{"compound": "GeAs2O7", "space_group": "P-1", "method": "ML-HSE06", "ε_inf": 2.98}